Machine-learning estimates, not calculations

ML-r²SCAN+rVV10 run on Mo(110) in contact with V-ended V2AlC(0001) (remark: this method has passed no lab check, and failed one on pairs that react) finished: work of separation (WoS) = 5.88 J m⁻²
ML-r²SCAN+rVV10 run on CaSe(100) (Fm-3m) deposited on Zn2V2O7(110) (C2/m) finished: work of interfacial separation = 0.72 J m⁻²
ML-r²SCAN+rVV10 run on HfSe2(0001) (P-3m1) deposited on Bi2Te2Se(0001) (R-3m) finished: work of interfacial separation = 0.24 J m⁻²
ML-r²SCAN+rVV10 run on TaN(100) (Fm-3m) deposited on VNi3(001) (I4/mmm) finished: work of interfacial separation = 3.38 J m⁻²
ML-r²SCAN+rVV10 run on Ti2C(111) (Fd-3m) deposited on Ti2InN(0001) (P63/mmc) finished: work of interfacial separation = 5.51 J m⁻²